Estimates, from a fitted model

For each compound: ML-estimated second-order elastic constant C12 [GPa]; ML-estimated isotropic shear modulus [GPa]
La₀.₉Mo₀.₁ 21.5, 14.6
Mo5O3 182, 98
Al0.8Co6.12Fe0.2W0.88 172, 105
CaNiO₉Ti₃Zn 130, 91
AgF₃Mn (Pm-3m, No. 221) 63, 23.8
Li₂Ni₂₇Pt₄Ti₁₂ 142, 83
MgHF₀.₄Cl₀.₆ 33.9, 26.5
ORe₃ 233, 153
Co₃Pb 101, 43.4
Mo0.79W0.21 170, 136
Nb₀.₂₁Mo₀.₇₉ 154, 110
Cu₀.₈₉Au₀.₁₁ 124, 49.8
CsKCl2 7.9, 8.5
ordered K₀.₂₅Rb₀.₇₅I 4.42, 5.3
Au3Si (Pm-3n) 123, 24.2
TaYb₂ 28.8, 21.0
AuClV (Im-3m, No. 229) 53, 25.4
BaCl₃Rb 10.6, 9.2
Fe₀.₇₃Mn₀.₂₇ 106, 80
Ta0.63W0.37 180, 84
BrFMg 32.2, 23.9
Br₆K₂S 12.9, 7.8
Al₁₉Ca₁₅ 24.7, 31.5
NaSrF3 27.9, 30.0
O₈Te₂Zr 81, 80
IrNi₂O₄ 153, 60
YbTlCuF6 24.3, 21.6
Br₆Rb₂Se 11.9, 7.7
Ge₃O₁₆Ti₂Zn₆ 105, 48.8
Ba₆Cl₄CsP₃ 17.9, 15.1
Tl2Cr2In2Te3S4 23.9, 18.6
Si₃N₂.₄Al₁.₆ 86, 95